| formula | space group | case | method | remark | result |
|---|---|---|---|---|---|
| Hf$_{2}$NiO$_{6}$ | #2 | (102) surface plane | ML-r2SCAN+U | - | ionization potential 6.98 eV |
| F$_{6}$Na$_{4}$Zn | #167 | - | ML-DFT-HSE06 | - | estimated band gap 7.27 eV |
| SrMgSe2 | Fd-3m | - | ML-r2SCAN+rVV10 | - | estimated band gap 2.69 eV |
| Ca$_{4}$N$_{4}$Si | #2 | - | ML-DFT-r2SCAN | - | electron effective mass 0.46 m_e |
| Mn3Cu3Ag6As2Se2S4 | C2/c | Se on As's site, in the growth that favours it most | ML-r2SCAN with HSE06 band edges | further charges may be stable | formation energy with Fermi level in mid gap 0.99 eV |
| a-Al$_{0.51}$La$_{0.29}$Sc$_{0.2}$O$_{1.5}$ | - | - | an ML model of a learned potential | - | density 4.31 g/cm³ |
| GaLiMg$_{2}$S$_{4}$ | #121 | (001) surface plane | ML-r2SCAN+rVV10 | - | surface energy 0.96 J/m2 |
| C18H16ClN3O2 | P-1 | - | ML-r2SCAN+rVV10 | - | electron effective mass 7.7 m_e |